Crystal  Functional  Remark  Result
β-AlInₓGa₁₋ₓO₃ (x = 0.25)/β-Ga₂O₃ grown on β-Al₁.₂₅In₀.₅Ga₀.₂₅O₃(010)  an ML model of a dielectric-dependent hybrid + spin-orbit coupling  this method failed a lab check  conduction band offset (β-Ga₂O₃ relative to β-AlIn₀.₂₅Ga₀.₇₅O₃) -0.61 eV
CaHfₓTi₁₋ₓO₃ (x = 0.25)/NaNbO₃ grown on AgNbO₃(001)  an ML model of a dielectric-dependent hybrid + spin-orbit coupling  this method failed a lab check  conduction band offset (NaNbO₃ relative to CaHf₀.₂₅Ti₀.₇₅O₃) -0.67 eV
Ba0.5Sr0.5Hf0.5Ti0.5O3/Ba0.5Sr0.5TiO3 on PbZr0.25Hf0.75O3(001)  an ML model of a dielectric-dependent hybrid + spin-orbit coupling  this method failed a lab check  conduction band offset (Ba₀.₅Sr₀.₅TiO₃ relative to Ba₀.₅Sr₀.₅Hf₀.₅Ti₀.₅O₃) -0.79 eV
PbTiO₃/Sr₀.₅Pb₀.₅Sn₀.₇₅Ti₀.₂₅O₃ grown on AgTaO₃(001)  an ML model of a dielectric-dependent hybrid + spin-orbit coupling  this method failed a lab check  conduction band offset (Sr₀.₅Pb₀.₅Sn₀.₇₅Ti₀.₂₅O₃ relative to PbTiO₃) 1.22 eV
β-AlₓIn₁₋ₓGaO₃ (x = 0.5)/β-(AlₓGa₁₋ₓ)₂O₃ (x = 0.125) grown on β-Al₁.₂₅Ga₀.₇₅O₃(2̄01)  an ML model of a dielectric-dependent hybrid + spin-orbit coupling  this method failed a lab check  conduction band offset (β-Al₀.₂₅Ga₁.₇₅O₃ relative to β-Al₀.₅In₀.₅GaO₃) 0.23 eV
BaZrₓSn₁₋ₓO₃ (x = 0.75)/CaₓPb₁₋ₓZrO₃ (x = 0.5) grown on KTaO₃(001)  an ML model of a dielectric-dependent hybrid + spin-orbit coupling  this method failed a lab check  conduction band offset (Ca₀.₅Pb₀.₅ZrO₃ relative to BaZr₀.₇₅Sn₀.₂₅O₃) 0.15 eV
SrSnO₃/LaScO₃ grown on GdScO₃(001)  an ML model of a dielectric-dependent hybrid + spin-orbit coupling  this method failed a lab check  conduction band offset (LaScO₃ relative to SrSnO₃) 2.47 eV
KTaO₃/SrHfO₃ grown on SrTiO₃(001)  an ML model of a dielectric-dependent hybrid + spin-orbit coupling  this method failed a lab check  conduction band offset (SrHfO₃ relative to KTaO₃) 2.42 eV
KNb₀.₂₅Ta₀.₇₅O₃/BiSc₀.₇₅Al₀.₂₅O₃ heterojunction, strained to Ba₀.₅Ca₀.₅HfO₃ (001)  an ML model of a dielectric-dependent hybrid + spin-orbit coupling  this method failed a lab check  conduction band offset (BiAl₀.₂₅Sc₀.₇₅O₃ relative to KTa₀.₇₅Nb₀.₂₅O₃) 0.59 eV
K0.5Ag0.5TaO3/Sr0.5Pb0.5Sn0.75Ge0.25O3 on KTa0.5Nb0.5O3(001)  an ML model of a dielectric-dependent hybrid + spin-orbit coupling  this method failed a lab check  conduction band offset (Sr₀.₅Pb₀.₅Sn₀.₇₅Ge₀.₂₅O₃ relative to K₀.₅Ag₀.₅TaO₃) -0.20 eV
PbHfₓGe₁₋ₓO₃ (x = 0.5)/CaSnO₃ grown on La₀.₅Y₀.₅Al₀.₅Sc₀.₅O₃(001)  an ML model of a dielectric-dependent hybrid + spin-orbit coupling  this method failed a lab check  conduction band offset (CaSnO₃ relative to PbHf₀.₅Ge₀.₅O₃) 0.46 eV
KTaO₃/Y₀.₅Bi₀.₅Al₀.₂₅Sc₀.₇₅O₃ grown on KTaO₃(001)  an ML model of a dielectric-dependent hybrid + spin-orbit coupling  this method failed a lab check  conduction band offset (Y₀.₅Bi₀.₅Al₀.₂₅Sc₀.₇₅O₃ relative to KTaO₃) 1.34 eV
PbZrₓTi₁₋ₓO₃ (x = 0.75)/BaHfₓSn₁₋ₓO₃ (x = 0.75) grown on Ba₀.₅Pb₀.₅TiO₃(001)  an ML model of a dielectric-dependent hybrid + spin-orbit coupling  this method failed a lab check  conduction band offset (BaHf₀.₇₅Sn₀.₂₅O₃ relative to PbZr₀.₇₅Ti₀.₂₅O₃) 1.85 eV
β-AlₓIn₁₋ₓGaO₃ (x = 0.5)/β-Ga₂O₃ grown on β-Al₀.₅Ga₁.₅O₃(010)  an ML model of a dielectric-dependent hybrid + spin-orbit coupling  this method failed a lab check  conduction band offset (β-Ga₂O₃ relative to β-Al₀.₅In₀.₅GaO₃) 0.16 eV
BiLuO₃/PbTiO₃ grown on Ba₀.₅Pb₀.₅SnO₃(001)  an ML model of a dielectric-dependent hybrid + spin-orbit coupling  this method failed a lab check  conduction band offset (PbTiO₃ relative to BiLuO₃) -1.18 eV
KₓAg₁₋ₓNbO₃ (x = 0.5)/SrHfO₃ grown on KTaO₃(001)  an ML model of a dielectric-dependent hybrid + spin-orbit coupling  this method failed a lab check  conduction band offset (SrHfO₃ relative to K₀.₅Ag₀.₅NbO₃) 2.91 eV